Output of a DFT surrogate for materials that may not exist (not calculations).

Ni6Ge10S84 glass | an ML model of a learned potential | mass density 2.26 g/cc
43.8Al2O3·43.8MgO·12.5Ta2O5 glass | an ML model of a learned potential | mass density 4.15 g/cc
As16Sb37S47 glass | an ML model of a learned potential | mass density 4.22 g/cc
Si12As11Te71S6 glass | an ML model of a learned potential | mass density 4.99 g/cc
amorphous As89Y11 oxynitride with 19% N | an ML model of a learned potential | mass density 4.10 g/cc
Ga16Te24Se60 glass | an ML model of a learned potential | mass density 4.82 g/cc
Si44Sb18Te28S10 glass | an ML model of a learned potential | mass density 4.22 g/cc
amorphous Mg48Si45Ti7 oxide | an ML model of a learned potential | mass density 2.69 g/cc
Ge9Si13As22S56 glass | an ML model of a learned potential | mass density 2.52 g/cc
amorphous Ga12Si6Se63Te19 | an ML model of a learned potential | mass density 4.46 g/cc
80.2SiO2·11.4Al2O3·8.4Ta2O5 glass | an ML model of a learned potential | mass density 2.94 g/cc
amorphous Al56Si44 oxynitride with 13% N | an ML model of a learned potential | mass density 2.68 g/cc
Ge26As21Te53 glass | an ML model of a learned potential | mass density 5.19 g/cc
amorphous Sb9Ga6Te79Se6 | an ML model of a learned potential | mass density 5.76 g/cc
amorphous Ag59Ta41 oxide | an ML model of a learned potential | mass density 5.84 g/cc
57Sc2O3·28Ga2O3·15La2O3 glass | an ML model of a learned potential | mass density 4.46 g/cc
amorphous Si90Ti10 oxynitride with 5% N | an ML model of a learned potential | mass density 2.28 g/cc
Ge37Si4Se59 glass | an ML model of a learned potential | mass density 4.33 g/cc
Ga8Ge6As41S45 glass | an ML model of a learned potential | mass density 3.48 g/cc
amorphous As65Ti19Y16 oxynitride with 36% N | an ML model of a learned potential | mass density 4.45 g/cc
As14Sb3Te83 glass | an ML model of a learned potential | mass density 5.78 g/cc
Si0.67Y0.28Ti0.05O1.009N0.567 glass | an ML model of a learned potential | mass density 3.51 g/cc
Ga37Ge15Si18Te30 glass | an ML model of a learned potential | mass density 4.85 g/cc
82.4SiO2·10Al2O3·7.6Sc2O3 glass | an ML model of a learned potential | mass density 2.41 g/cc